the Y$_{3}$Hf/amorphous ZrO$_{2}$ interface, interfacial oxygen 4.5 nm⁻² was studied in ML-r²SCAN (remark: a learned potential made the glass), where its work of separation W$_{sep}$ without relaxation equals 4.55 J/m^2.
Within ML-r²SCAN, the HfTa/amorphous SiO$_{2}$ interface (remark: a learned potential made the glass) is found to have a work of separation W$_{sep}$ without relaxation of 3.14 J/m^2.
the crystalline Pd$_{3}$Ta/amorphous Al$_{2}$O$_{3}$ interface was studied in ML-r²SCAN (remark: a learned potential made the glass), where its work of separation W$_{sep}$ without relaxation equals 2.22 J/m^2.
Within ML-r²SCAN, the Tc$_{3}$Ti/amorphous HfO$_{2}$ interface, interfacial oxygen 4.5 nm⁻² (remark: a learned potential made the glass) is found to have a work of separation W$_{sep}$ without relaxation of 3.37 J/m^2.
Within ML-r²SCAN, the largely disordered CrHf/amorphous HfO$_{2}$ interface (remark: a learned potential made the glass) is found to have a work of separation W$_{sep}$ without relaxation of 4.16 J/m^2.
Within ML-r²SCAN, the largely disordered Mo$_{3}$La/amorphous HfO$_{2}$ interface (remark: a learned potential made the glass) is found to have a work of separation W$_{sep}$ without relaxation of 3.35 J/m^2.
the crystalline Ba$_{3}$ZrC$_{4}$/amorphous HfO$_{2}$ interface was studied in ML-r²SCAN (remark: a learned potential made the glass), where its work of separation W$_{sep}$ without relaxation equals 2.40 J/m^2.
Within ML-r²SCAN, the crystalline ZrSn/amorphous HfO$_{2}$ interface (remark: a learned potential made the glass) is found to have a work of separation W$_{sep}$ without relaxation of 1.94 J/m^2.
the Cr$_{3}$Ta/amorphous Al$_{2}$O$_{3}$ interface, interfacial oxygen 4.5 nm⁻² was studied in ML-r²SCAN (remark: a learned potential made the glass), where its work of separation W$_{sep}$ without relaxation equals 2.26 J/m^2.
Within ML-r²SCAN, the TcNb/amorphous ZrO$_{2}$ interface (remark: a learned potential made the glass) is found to have a work of separation W$_{sep}$ without relaxation of 3.13 J/m^2.
Within ML-r²SCAN, the crystalline Ta$_{3}$ZrC$_{4}$/amorphous HfO$_{2}$ interface, interfacial oxygen 7 nm⁻² (remark: a learned potential made the glass) is found to have a work of separation W$_{sep}$ without relaxation of 2.52 J/m^2.
Within ML-r²SCAN, SbTa on amorphous Al2O3 (remark: a learned potential made the glass) is found to have a work of separation W$_{sep}$ without relaxation of 0.24 J/m^2.
Within ML-r²SCAN, the crystalline RhW/amorphous HfO$_{2}$ interface, interfacial oxygen 4.5 nm⁻² (remark: a learned potential made the glass) is found to have a work of separation W$_{sep}$ without relaxation of 2.72 J/m^2.
the largely disordered HfAu/amorphous Al$_{2}$O$_{3}$ interface was studied in ML-r²SCAN (remark: a learned potential made the glass), where its work of separation W$_{sep}$ without relaxation equals 3.33 J/m^2.
Within ML-r²SCAN, the crystalline VW/amorphous HfSiO$_{4}$ interface, interfacial oxygen 4.5 nm⁻² (remark: a learned potential made the glass) is found to have a work of separation W$_{sep}$ without relaxation of 1.72 J/m^2.
the largely disordered AlCu/amorphous ZrO$_{2}$ interface was studied in ML-r²SCAN (remark: a learned potential made the glass), where its work of separation W$_{sep}$ without relaxation equals 2.20 J/m^2.
the Zn$_{3}$Zr/amorphous HfO$_{2}$ interface, interfacial oxygen 7 nm⁻² was studied in ML-r²SCAN (remark: a learned potential made the glass), where its work of separation W$_{sep}$ without relaxation equals 3.76 J/m^2.
Within ML-r²SCAN, Hf3Si on amorphous Al2O3 with 2 O/nm² between them (remark: a learned potential made the glass) is found to have a work of separation W$_{sep}$ without relaxation of 3.06 J/m^2.
Within ML-r²SCAN, the Mo$_{3}$Co/amorphous HfSiO$_{4}$ interface (remark: a learned potential made the glass) is found to have a work of separation W$_{sep}$ without relaxation of 1.73 J/m^2.
Within ML-r²SCAN, the crystalline Zr$_{3}$Ta/amorphous ZrO$_{2}$ interface (remark: a learned potential made the glass) is found to have a work of separation W$_{sep}$ without relaxation of 4.32 J/m^2.
Within ML-r²SCAN, the crystalline TcZrN$_{2}$/amorphous Al$_{2}$O$_{3}$ interface (remark: a learned potential made the glass) is found to have a work of separation W$_{sep}$ without relaxation of 1.85 J/m^2.
the AlFe/amorphous HfO$_{2}$ interface, interfacial oxygen 4.5 nm⁻² was studied in ML-r²SCAN (remark: a learned potential made the glass), where its work of separation W$_{sep}$ without relaxation equals 3.22 J/m^2.
the crystalline W$_{3}$TiN$_{4}$/amorphous HfO$_{2}$ interface was studied in ML-r²SCAN (remark: a learned potential made the glass), where its work of separation W$_{sep}$ without relaxation equals 2.39 J/m^2.
the AuW/amorphous HfSiO$_{4}$ interface was studied in ML-r²SCAN (remark: a learned potential made the glass), where its work of separation W$_{sep}$ without relaxation equals 0.44 J/m^2.